These calculated values have been blurred a little, so none is exact

When a vacant O site beside an O vacancy in monoclinic ZrO2 is calculated with approximate HSE06, the transition level above valence band (-1/-2) is 4.96 eV.

We ran approximate HSE06 on a nearest-neighbor pair of a P atom occupying a C site and Cl on the C site in 4H-SiC and found that its energy of the +2/+1 transition above the valence band top is 1.65 eV.

We ran approximate HSE06 on C at an O site next to an extra, interstitial Na atom in alpha-quartz SiO2 [P3221] (remark: C_O–Na_i(+2) may not be converged; C_O–Na_i(+1) is lower with its parts further apart) and found that its E(+2/+1) − E_VBM is 1.53 eV.

We ran approximate HSE06 on a nearest-neighbor pair of a C_O substitution and C replacing an O atom in polar orthorhombic HfO2 (remark: the host may rearrange around C_O–C_O(+6); C_O–C_O(+6) may not be converged; C_O–C_O(+4) may not be converged; a level of C_O–C_O may be missing) and found that its +6/+4 level relative to the VBM is 1.81 eV.

When the V_O-V_O pair in quartz-type GeO2 is calculated with approximate HSE06, the transition level above valence band (0/-1) is 4.84 eV.